- Rh3Pt/a-HfO2 stack: ML-DFT-r2SCAN (remark: a learned potential made the glass; this method failed a lab check) effective work function (EWF) 4.82 eV
- crystalline PdC on amorphous HfSiO4 with 2 O/nm² between them: ML-DFT-r2SCAN (remark: a learned potential made the glass; this method failed a lab check) effective work function (EWF) 4.79 eV
- Mg3Co/a-ZrO2 stack: ML-DFT-r2SCAN (remark: a learned potential made the glass; this method failed a lab check) effective work function (EWF) 3.51 eV
- largely disordered Tl3Ta on amorphous HfO2: ML-DFT-r2SCAN (remark: a learned potential made the glass; this method failed a lab check) effective work function (EWF) 3.84 eV
- RhTi/a-HfO2 stack: ML-DFT-r2SCAN (remark: a learned potential made the glass; this method failed a lab check) effective work function (EWF) 3.82 eV
- Ti3Tc/a-ZrO2 stack, with 4.5 O/nm² at the interface: ML-DFT-r2SCAN (remark: a learned potential made the glass; this method failed a lab check) effective work function (EWF) 3.68 eV
- largely disordered Zr3Mo/a-ZrO2 stack: ML-DFT-r2SCAN (remark: a learned potential made the glass; this method failed a lab check) effective work function (EWF) 3.62 eV
- Nb3Au on amorphous Al2O3: ML-DFT-r2SCAN (remark: a learned potential made the glass; this method failed a lab check) effective work function (EWF) 4.07 eV
- Ni3Si on amorphous ZrO2: ML-DFT-r2SCAN (remark: a learned potential made the glass; this method failed a lab check) effective work function (EWF) 4.27 eV
- MoNi on amorphous Al2O3: ML-DFT-r2SCAN (remark: a learned potential made the glass; this method failed a lab check) effective work function (EWF) 4.29 eV
- InMo/a-HfO2 stack: ML-DFT-r2SCAN (remark: a learned potential made the glass; this method failed a lab check) effective work function (EWF) 3.97 eV
- PbIn/a-ZrO2 stack: ML-DFT-r2SCAN (remark: a learned potential made the glass; this method failed a lab check) effective work function (EWF) 4.06 eV
- crystalline ZrW on amorphous ZrO2: ML-DFT-r2SCAN (remark: a learned potential made the glass; this method failed a lab check) effective work function (EWF) 3.64 eV
- crystalline Ta3Zr on amorphous HfO2 with 4.5 O/nm² between them: ML-DFT-r2SCAN (remark: a learned potential made the glass; this method failed a lab check) effective work function (EWF) 3.74 eV
- Os3Lu/a-ZrO2 stack: ML-DFT-r2SCAN (remark: a learned potential made the glass; this method failed a lab check) effective work function (EWF) 3.85 eV
- AgRu/a-Al2O3 stack: ML-DFT-r2SCAN (remark: a learned potential made the glass; this method failed a lab check) effective work function (EWF) 4.10 eV